Neither calculated nor measured, every value below is a machine-learned model's estimate of what the named method would find. Some random noise has been added.

Estimated pairing energy (neutral pair from neutral constituents, positive means attraction) for a defect pair of a substitutional Cl dopant and the Cl interstitial in Si (ML-HSE06 hybrid DFT): 3.0 eV.
Density functional theory with ML-r2SCAN meta-GGA puts the relaxed work of separation for the interface between bismuth(0001) and lanthanum scandate (010) containing zirconium at 1.86 monolayer coverage (remark: not checked against measurements) at 1.9 J m-2.
For a film of strontium(111) on divanadium carbide (111) with sulfur at a dose of 2.2e14 cm^-2 at the interface (remark: this method has passed no lab check, and failed one on pairs that react), ML-r²SCAN+rVV10 gives the relaxed separation energy per unit area as about 2.1 J m-2.
With the ML-r2SCAN meta-GGA functional, the interfacial work of separation (both surfaces relaxed, impurity retained by the one that binds it more strongly) for B-terminated zirconium diboride (0001) coated with tin(100), with an amount of hydrogen equivalent to 1 ML at the boundary (remark: not checked against measurements) works out to 0.2 J m-2.
Within ML-r²SCAN+rVV10, the interfacial work of separation (both surfaces relaxed, impurity retained by the one that binds it more strongly) for titanium nitride (001) on osmium dioxide (110) with an amount of chromium equivalent to 0.20 ML where the two meet (remark: this method has passed no lab check, and failed one on pairs that react) comes to 2.58 J m-2.
For monolayer molybdenum disulfide with a single palladium atom replacing Mo sitting right next to the Ga_Mo substitutional defect, the pair dissociation energy (energy needed to split the neutral pair into isolated neutral defects) expected from ML-HSE06 hybrid DFT is 1.6 eV.
What does ML-r2SCAN meta-GGA give for the relaxed separation work of a layer of chromium(110) on a substrate of lanthanum oxybromide (001) with a sheet density of 1.1e15 sulfur atoms per cm² sandwiched between them (remark: not checked against measurements)? 0.1 J m-2.
With the ML-HSE06 hybrid DFT functional, the E_bind (energy released on pairing) for neutral pair from neutral constituents for the C_N–Cl_i center in h-boron nitride works out to 2.72 eV.
In this work, the relaxed separation energy per unit area for titanium nitride (110) coated with indium(101), with phosphorus at 0.62 monolayer coverage at the boundary (remark: this method has passed no lab check, and failed one on pairs that react) at the ML-r²SCAN+rVV10 level is 1.05 J m-2.
If you need the segregation energy (final minus initial energy as the dopant leaves the semiconductor interior for the best interface site) for one vanadium atom in an interstitial position at the buried interface of ytterbium (fcc)-covered germanium(111) (remark: an idealized interface), ML-r2SCAN meta-GGA gives about -2.3 eV.
If you need the binding energy (positive = bound) for neutral pair from neutral constituents for the Ge-Nb pair (Ge$_{\mathrm{Ga}}$–Nb$_{\mathrm{i}}$) in GaN, ML-HSE06 hybrid DFT gives 0.48 eV.
Within the ML-r²SCAN+rVV10 approximation, the separation energy per unit area (after relaxation, impurity kept on the side that minimizes the energy) for copper(111) on N-terminated tungsten carbide-structured tantalum nitride (10-12) with 5.8e14 fluorine atoms per square centimetre trapped beneath the film (remark: this method has passed no lab check, and failed one on pairs that react) takes the value 0.3 J m-2.
